| crystal | theory | valence band discontinuity ΔE$_v$ (positive if higher in Ge$_2$Sb$_2$Te$_5$) [eV] |
|---|---|---|
| film of Ge$_2$Sb$_2$Te$_5$ (0001) on SnO$_2$ (101), lattice match 2 | ML-r2SCAN+rVV10 with HSE06 band edges | 2.89 |